Throughout this document, values are a machine-learned model's estimates of what the named functional would produce, not calculations or measurements. Some random noise has been added.

The ML-predicted hybrid DFT (HSE06) result for the binding energy (positive if they attract) (between neutral defects) of the complex formed by silicon-site oxygen and a zinc interstitial defect in zinc-blende Si0.5Ge0.5 (F-43m, an ordered alloy) is 3.3 eV.
ML-predicted hybrid DFT (HSE06) predicts the trap binding energy (last interstitial only, all species neutral, positive if trapped) for the fluorine interstitial attached to the dopant-decorated vacancy BiV in diamond-cubic germanium to be 1.8 eV.
The binding energy (positive if they attract) (between neutral defects) obtained with ML-predicted hybrid DFT (HSE06) for As on Te's site next to interstitial Ag in zinc-blende CdTe (F-43m) is 1.50 eV.
Note that the ML-predicted hybrid DFT (HSE06) total complex binding energy (summed formation energies of the neutral constituents minus that of the neutral cluster) for a cluster of two Se and two Sn substituted next to a vacancy in diamond cubic Si (Fd-3m) is 6.7 eV.
In this work, the relaxed adhesion energy (work per area to split the interface, minimized over which surface keeps the impurity) for a film of Ta(110) on N-terminated Ta2N(-12-11) with carbon at a coverage of 0.38 ML at the interface (remark: this method has passed no lab check, and failed one on pairs that react) at the ML-predicted r²SCAN+rVV10 level is about 4.4 J/m².
The entry for the Rh(001)/bixbyite-structured In2O3(110) boundary decorated with carbon at 11.7 atoms per nm² (remark: this method failed a lab check: a work of adhesion's change between two substrates) records the ML-predicted r²SCAN+rVV10 relaxed separation energy per unit area as about 1.6 J/m².
The ML-predicted hybrid DFT (HSE06) binding energy (positive if they attract) (between neutral defects) for a Sr-on-Ge substitution adjacent to an Al-on-Si substitution in zinc-blende Si0.5Ge0.5 (F-43m, no. 216, an ordered alloy) is 1.2 eV.
ML-predicted DFT (r2SCAN) | the TaN/Si(111) interface with an interstitial copper atom (remark: an idealized interface) | bulk-to-interface transfer energy (dopant energy at the best interface site minus that in the semiconductor) | -0.8 eV
The ML-predicted hybrid DFT (HSE06) prediction for the E_bind (positive if bound) for neutral defects of the Mo-F pair (Mo_Ge–F_i) in α-germanium is about 1.2 eV.
This section concerns a layer of Al(111) on a substrate of HfSi2(101) with oxygen at a coverage of 0.15 ML sandwiched between them (remark: not checked against measurements), whose relaxed separation work in ML-predicted DFT (r2SCAN) is 1.44 J/m².
The dopant segregation energy (best interface site relative to the semiconductor interior, negative if the interface is preferred) obtained with ML-predicted DFT (r2SCAN) for an interface between V3Si and Si(110) containing a single antimony atom replacing Si (remark: an idealized interface) is -0.58 eV.
For Pd on Ge's site next to interstitial Fe in diamond-cubic Ge (Fd-3m), the binding energy (positive if they attract) (between neutral defects) at the ML-predicted hybrid DFT (HSE06) level of theory is 2.1 eV.
The ML-predicted hybrid DFT (HSE06) data give the binding energy (positive if they attract) (between neutral defects) for a defect pair of a Sb-for-Si substitution and a Fe-for-Si substitution (Sb(Si)–Fe(Si)) in β-silicon nitride (P6₃/m) as 4.47 eV.
